Surrogate-model predictions

According to ML-predicted HSE06, the Cu_i-H_i complex in monoclinic HfO2 (remark: shallow levels aren't counted) has a +3/+2 level relative to the VBM of 2.06 eV.

At the ML-predicted HSE06 level, Re on La's site next to Si on Al's site in rhombohedral LaAlO3 (remark: shallow levels aren't counted) shows a +3/+2 ionization level above the VBM of 2.45 eV.

At the ML-r2SCAN level, As hopping via vacancies in HfSiO4 [I41/amd] (zircon-type, on O's site, paired with a vacancy of O, charge +1) shows a hopping barrier for long-range diffusion of 2.88 eV.

According to estimated HSE06, an In atom occupying a Ge site paired with Te in place of one Ge atom in Ge-I has a binding energy (positive if they attract) (In_Ge(-1) + Te_Ge(+2) → In_Ge–Te_Ge(+1)) of 0.89 eV.